Approximate values: calculated results with some random noise added.

In the approximate r2SCAN description of Mn dissolved in Ru at 600 K, the solute segregation energy at the strongest trapping site is about -0.44 eV.
The band line-up shift (Si0.5Ge0.5 minus Si) obtained with approximate HSE06 for O as an interstitial at the interface of Si0.5Ge0.5 on Si(111) (1.95×10¹⁴ per cm²) (remark: the alloy is an ordered stand-in) is about 0.0 eV.
With the approximate HSE06 functional, the charge-state transition level (−/2−) referenced to the VBM for the complex formed by a La vacancy and an O vacancy in hexagonal La2O3 (P-3m1) works out to 4.3 eV.
Using approximate r2SCAN+rVV10 with HSE06 band edges, we find that the Φ_Bp for 1L-GaS supported on Zr(10-10) (remark: the sheet didn't stay whole; this method failed a lab check: a barrier's change between two contacts, against spectra) is 1.19 eV.
The entry for Au diffusing interstitially in bulk 2H-MoS2 (P63/mmc, q=+1) (remark: r2SCAN's barrier changed by -0.11 eV from the smaller supercell to the larger, so it may not be converged in the cell's size) records the approximate r2SCAN ΔE_m for migration in the (0 0 1) plane as about 0.02 eV.
The entry for the complex formed by a S vacancy and a S vacancy in 2H-WS2 records the approximate HSE06 binding energy E_b (neutral defects, isolated defects minus complex) as about 0.06 eV.
Property: binding energy E_b (neutral defects, isolated defects minus complex); system: a vacancy of O next to a vacancy of O in hexagonal La2O3 (P-3m1); approximate HSE06 value: -0.74 eV.
Result for the GaP/Si(001) heterojunction with H incorporated interstitially at the interface (1.69×10¹⁴ per cm²), approximate r2SCAN level, interface segregation energy with respect to a bulk-like site in GaP: about -0.39 eV.
